ML estimates for real and hypothetical materials (not calculations):

compound; symmetry; system; method; remark; result
(100)-oriented ScRhNiGa surface; F-43m, No. 216; -; ML-r²SCAN; -; work function 4.06 eV
Hf4AuGaC2; Imm2; -; ML-r²SCAN; -; bulk modulus 163 GPa
Zr6SiSe2Te3; C2/m, No. 12; -; ML-r²SCAN; -; estimated band gap 0.00 eV
(01-12)-oriented Mg3MoO6 surface; R-3, No. 148; -; ML-r2SCAN+U; -; ionization potential 6.13 eV
(001)-oriented Hg2ZnGeTe3Se surface; Cm, No. 8; -; ML-r2SCAN+rVV10; -; surface energy 0.34 J/m²
Sc10PtO2N10; C2/m, No. 12; -; ML-r²SCAN; -; estimated band gap 0.61 eV
In impurity in Rh at T = 900 K; -; -; ML-r²SCAN; -; free energy of segregation to grain boundaries -0.51 eV
a-SiO2/a-HfO2 interface with Tb–Po oxide interlayer (cation ratio 50:50); -; -; ML-r²SCAN; "a learned potential made the glass; this method failed a lab check; the HfO2 is largely crystalline"; threshold shift -0.727 V
Hf4PbO2; P63/mmc; (0001) surface; ML-RPBE; -; adsorption energy of OH by RPBE -2.13 eV
(0001)-oriented Pt2Fe surface; P-3m1, No. 164; -; an ML model of the study of adsorption in HSE06 (starting from r2SCAN's structures); -; adsorption energy of F by HSE06 1.14 eV
Y3In2Ga9; Immm, No. 71; -; ML-r²SCAN; -; bulk modulus 73 GPa
KTaO3–Ba0.5Pb0.5Zr0.75Hf0.25O3 heterointerface (substrate: PbZrO3(001)); -; -; an ML model of a dielectric-dependent hybrid + SOC; this method failed a lab check; electron barrier from the first layer into the second 1.16 eV